Values estimated by a neural network for possibly hypothetical materials (not first-principles results).

Calculations on amorphous Mg$_{46.5}$Ca$_{3.5}$O$_{50}$ with ML-r2SCAN+rVV10 (remark: a learned potential made the glass) yield an elastic modulus of 116 GPa.